# Surrogate-model predictions for possibly hypothetical materials

[ML-r2SCAN+U+rVV10] monoclinic Br7 I1 V3 in Cm: mean electron mass = 7.5 electron masses
[ML-r²SCAN] triclinic Rb2V2O3(O2)4·4H2O in P-1: mean electron mass = 22.6 electron masses
[ML-r²SCAN] Ca2Cd2CuSi2P5 in P21: mean electron mass = 0.51 electron masses
[ML-r2SCAN+rVV10] orthorhombic C4H8Cl2O5 in Pnma: mean electron mass = 6.7 electron masses